Calculated results with some random noise added

crystal	space group	case	method	remark	result
alpha-quartz SiO₂	P3₂21	Si vacancy	approximate HSE06	the host may rearrange around v_Si(-2); v_Si(-3) may not be converged	(3-/2-) level relative to the valence band maximum 5.95 eV
InGaZnO₄	P2/m	Al dopant on a Zn site complexed with the Ga vacancy, alloy with ordered site occupancy	approximate HSE06	the host may rearrange around Al_Zn–v_Ga(+1); Al_Zn–v_Ga(-2) can rearrange into a lower defect; Al_Zn–v_Ga can rearrange into a lower defect	(2-/1+) level's depth below the conduction band minimum 1.34 eV
zincblende SiGe	-	Si vacancy complexed with a H interstitial, alloy with ordered site occupancy	approximate HSE06	-	(2-/1-) level relative to the valence band maximum 0.63 eV
wurtzite AlN	P6₃mc	diffusion of the Ca(Al)-V(Al) complex, q = -4	approximate r²SCAN	The guest and the vacancy have formal charges of one sign, so they may repel, and be kept together only by the definition	migration barrier in the (0 0 1) plane 2.2 eV